Q: What does ML-r²SCAN give for B2WO6 [I4mm] (remark: without LO-TO splitting)?
A: The ω_max(Γ) is 1448 cm^-1.

Task: estimate the ML-r2SCAN+rVV10 result for La3YS6 [R-3] (remark: without LO-TO splitting).
Answer: ω_max(Γ) 324 cm^-1

Q: What does ML-PBEsol+U give for CeZnF4 [P2_1/c] (remark: without LO-TO splitting)?
A: The ω_max(Γ) is 431 cm^-1.

Task: estimate the ML-r2SCANh result for MgZn3Ge3As6S [R3] (remark: without LO-TO splitting).
Answer: ω_max(Γ) 345 cm^-1

Task: estimate the ML-r2SCAN+U result for Zr3VF15 [R-3c] (remark: without LO-TO splitting).
Answer: ω_max(Γ) 695 cm^-1

Task: estimate the ML-HSE06 result for Lu2InScO6 [P2_1/c] (remark: without LO-TO splitting).
Answer: ω_max(Γ) 666 cm^-1

Q: What does ML-r²SCAN give for Ga3Si12Ge [P63/mmc] (remark: without LO-TO splitting)?
A: The ω_max(Γ) is 484 cm^-1.

Task: estimate the ML-r2SCAN+U result for NbNi2BP2O10 [P21/m] (remark: without LO-TO splitting).
Answer: ω_max(Γ) 1218 cm^-1

Task: estimate the ML-r2SCAN+rVV10 result for La4Y2HfCu3W2O18 [P21/m] (remark: without LO-TO splitting).
Answer: ω_max(Γ) 787 cm^-1

Q: What does ML-r²SCAN give for Ca5Al3 [I4/mcm] (remark: without LO-TO splitting)?
A: The ω_max(Γ) is 299 cm^-1.

Q: What does ML-r2SCAN+rVV10 give for MoSeI3 [P2/c] (remark: without LO-TO splitting)?
A: The ω_max(Γ) is 273 cm^-1.

Task: estimate the ML-r2SCAN+rVV10 result for K4YScAg2Cl12 [P2_1/c] (remark: without LO-TO splitting).
Answer: ω_max(Γ) 323 cm^-1